Properties predicted by machine learning for materials that may not exist (not calculations).

ML-DFT-r2SCAN predicts that Ba5 Pd5 Rh2 Ru2 Zn2 in Cm, #8 has a lightness (L*) of 75.8.
ML-DFT-r2SCAN predicts that Au4 Ca1 Na1 in F-43m, #216 has a lightness (L*) of 82.8.
ML-DFT-r2SCAN gives Cr4 Mn1 Nb5 in P4/mmm, #123 a lightness (L*) of 81.1.
ML-DFT-r2SCAN predicts that Ca3 Pd1 Sn1 in P21/m, #11 has a lightness (L*) of 77.7.